Output of a DFT surrogate (not calculations)

β-AlIn0.5Ga0.5O3/β-Al1.5Ga0.5O3 on β-Al0.5Ga1.5O3(−201) / an ML model of a dielectric-dependent hybrid with spin–orbit coupling (remark: this method failed a lab check) / conduction band discontinuity ΔE$_c$ (positive if higher in β-Al$_{1.5}$Ga$_{0.5}$O$_3$): 1.02 eV
β-Ga$_{1.25}$Al$_{0.75}$O$_3$/β-Ga$_{0.5}$Al$_{1.5}$O$_3$ heterojunction on β-Ga$_2$O$_3$(010) / an ML model of a dielectric-dependent hybrid with spin–orbit coupling (remark: this method failed a lab check) / conduction band discontinuity ΔE$_c$ (positive if higher in β-Al$_{1.5}$Ga$_{0.5}$O$_3$): 0.69 eV
NaNbO3/Ca0.5Pb0.5SnO3 on Sr0.5Pb0.5Zr0.25Sn0.75O3(001) / an ML model of a dielectric-dependent hybrid with spin–orbit coupling (remark: this method failed a lab check) / conduction band discontinuity ΔE$_c$ (positive if higher in Ca$_{0.5}$Pb$_{0.5}$SnO$_3$): 0.68 eV
strontium titanate/calcium titanate heterojunction on LSAT(001) / an ML model of a dielectric-dependent hybrid with spin–orbit coupling (remark: this method failed a lab check) / conduction band discontinuity ΔE$_c$ (positive if higher in CaTiO$_3$): 0.18 eV
Ca$_{0.5}$Ba$_{0.5}$TiO$_3$/AgSb$_{0.5}$Ta$_{0.5}$O$_3$ heterojunction on LaGaO$_3$(001) / an ML model of a dielectric-dependent hybrid with spin–orbit coupling (remark: this method failed a lab check) / conduction band discontinuity ΔE$_c$ (positive if higher in AgTa$_{0.5}$Sb$_{0.5}$O$_3$): 0.51 eV
β-Ga2O3/β-Al1.5In0.5O3 on β-Al1.25In0.25Ga0.5O3(−201) / an ML model of a dielectric-dependent hybrid with spin–orbit coupling (remark: this method failed a lab check) / conduction band discontinuity ΔE$_c$ (positive if higher in β-Al$_{1.5}$In$_{0.5}$O$_3$): 0.98 eV
LaIn$_{0.5}$Al$_{0.5}$O$_3$/calcium titanate heterojunction on GdScO$_3$(001) / an ML model of a dielectric-dependent hybrid with spin–orbit coupling (remark: this method failed a lab check) / conduction band discontinuity ΔE$_c$ (positive if higher in CaTiO$_3$): -2.44 eV
Ba0.5Pb0.5Ti0.75Ge0.25O3/KNbO3 on Ba0.5Ca0.5GeO3(001) / an ML model of a dielectric-dependent hybrid with spin–orbit coupling (remark: this method failed a lab check) / conduction band discontinuity ΔE$_c$ (positive if higher in KNbO$_3$): -0.63 eV
lead zirconate/Sr$_{0.5}$Ca$_{0.5}$Sn$_{0.25}$Ti$_{0.75}$O$_3$ heterojunction on SrZr$_{0.5}$Ti$_{0.5}$O$_3$(001) / an ML model of a dielectric-dependent hybrid with spin–orbit coupling (remark: this method failed a lab check) / conduction band discontinuity ΔE$_c$ (positive if higher in Sr$_{0.5}$Ca$_{0.5}$Sn$_{0.25}$Ti$_{0.75}$O$_3$): -0.45 eV
KTaO3/LaAl0.5Sc0.5O3 on YLuO3(001) / an ML model of a dielectric-dependent hybrid with spin–orbit coupling (remark: this method failed a lab check) / conduction band discontinuity ΔE$_c$ (positive if higher in LaAl$_{0.5}$Sc$_{0.5}$O$_3$): 2.58 eV
BaTi$_{0.5}$Hf$_{0.5}$O$_3$/potassium niobate heterojunction on KNb$_{0.75}$Sb$_{0.25}$O$_3$(001) / an ML model of a dielectric-dependent hybrid with spin–orbit coupling (remark: this method failed a lab check) / conduction band discontinuity ΔE$_c$ (positive if higher in KNbO$_3$): -1.26 eV
NaSb$_{0.5}$Ta$_{0.5}$O$_3$/LaIn$_{0.5}$Al$_{0.5}$O$_3$ heterojunction on SrTiO$_3$(001) / an ML model of a dielectric-dependent hybrid with spin–orbit coupling (remark: this method failed a lab check) / conduction band discontinuity ΔE$_c$ (positive if higher in LaAl$_{0.5}$In$_{0.5}$O$_3$): 1.58 eV